Rough figures, taken from calculations and perturbed at random

wurtzite gallium mononitride (#186), cadmium-vacancy pair (Cd_Ga–v_Ga) by approximate DFT-HSE06 (remark: Cd_Ga–v_Ga(0) can rearrange into a lower defect; the host may rearrange around Cd_Ga–v_Ga(0); Cd_Ga–v_Ga can rearrange into a lower defect) => (0/−2) defect level above the top of the valence band 1.6 eV
GeO2 (P42/mnm), F migration by the vacancy mechanism, rutile, on O's site, paired with a vacancy of O, charge +3 by approximate DFT-r2SCAN (remark: The guest and the vacancy have formal charges of one sign, so they may repel, and be kept together only by the definition) => energy barrier for migration along [0 0 1] 1.77 eV
wurtzite aluminium nitride (#186), calcium-vacancy pair (Ca_Al–v_Al) by approximate DFT-HSE06 (remark: Ca_Al–v_Al can rearrange into a lower defect; v_Al can rearrange into a lower defect) => Eb ((Ca_Al–v_Al)′′′ from Ca_Al′ + v_Al′′, > 0 is attractive) -0.69 eV
monoclinic indium gallium zinc oxide (InGaZnO4) (#10), fluorine-fluorine pair (F_O–F_i), an ordered alloy by approximate DFT-HSE06 (remark: F_i can rearrange into a lower defect) => Eb (Fermi level at the valence band maximum, > 0 is attractive) -0.23 eV
ZnTe (F-43m), N on Te's site next to N on Te's site by approximate DFT-HSE06 (remark: a lower state of N_Te–N_Te(-1) may be missing) => Eb (neutral defects, > 0 is attractive) 0.22 eV
β-gallium sesquioxide, carbon-nitrogen pair (C_O–N_O) by approximate DFT-HSE06 => (+1/−1) defect level below the bottom of the conduction band 1.62 eV
3C-carborundum (#216), nitrogen-vacancy pair (N_C–v_C) by approximate DFT-HSE06 => Eb ((N_C–v_C)× from N_C• + v_C× + e⁻, > 0 is attractive) 0.35 eV
monoclinic HfO2 (P21/c), N on O's site next to Sn on Hf's site by approximate DFT-HSE06 (remark: the host may rearrange around N_O–Sn_Hf(+5); N_O(+5) may not be converged) => Eb ((N_O–Sn_Hf)••••• from N_O••••• + Sn_Hf×, > 0 is attractive) 0.14 eV